Surrogate-model predictions

## hexagonal WC (10-11) on rock-salt MgO (100)
surrogate r2SCAN+rVV10 results
remark: this method failed a lab check: work of separation
work of separation: 1 J/m²